ML estimates for known or invented materials.

[ML-r²SCAN with HSE06 band edges] film of Ni2B on 3C-SiC(110) (remark: this method failed a lab check): electron barrier = 0.62 eV
[ML-r²SCAN with HSE06 band edges] ScIn3 on In2AsP(110) (remark: this method failed a lab check): electron barrier = -0.25 eV
[ML-r²SCAN with HSE06 band edges] film of Ag3Sn on ZnSe(001) (remark: this method failed a lab check): electron barrier = 1.16 eV
[ML-r²SCAN with HSE06 band edges] film of VSn2 on α-Ga2O3(0001) (remark: this method failed a lab check): electron barrier = 1.11 eV
[ML-r²SCAN with HSE06 band edges] film of CrB2 on O-terminated diamond(001) (remark: this method failed a lab check): electron barrier = 3.30 eV
[ML-r²SCAN with HSE06 band edges] film of HfSn on SiGe(001) (remark: this method failed a lab check): electron barrier = 0.53 eV
[ML-r²SCAN with HSE06 band edges] La2Ni3 on diamond(001) (remark: this method failed a lab check): electron barrier = 4.22 eV
[ML-r²SCAN with HSE06 band edges] Hf2Ga3 on AlGaN2(000-1) (remark: this method failed a lab check): electron barrier = 2.00 eV
[ML-r²SCAN with HSE06 band edges] film of V3Pd on Si(001), with Er segregation (remark: this method failed a lab check; 4f levels left out): electron barrier = 0.33 eV
[ML-r²SCAN with HSE06 band edges] film of NbRh on GaN(000-1) (remark: this method failed a lab check): electron barrier = 0.60 eV
[ML-r²SCAN with HSE06 band edges] YRh5 on H-terminated diamond(110) (remark: this method failed a lab check): electron barrier = 4.17 eV
[ML-r²SCAN with HSE06 band edges] film of CoZn13 on GaN(10-10) (remark: this method failed a lab check): electron barrier = 1.26 eV
[ML-r²SCAN with HSE06 band edges] film of PtSb on c-BN(001) (remark: this method failed a lab check): electron barrier = 3.36 eV
[ML-r²SCAN with HSE06 band edges] film of Ta3Au on CdZnTe2(110) (remark: this method failed a lab check): electron barrier = 0.47 eV
[ML-r²SCAN with HSE06 band edges] CaAl2 on In2AsP(110) (remark: this method failed a lab check): electron barrier = -0.26 eV
[ML-r²SCAN with HSE06 band edges] film of Dy on ZnO(0001) (remark: this method failed a lab check; 4f levels left out): electron barrier = 0.10 eV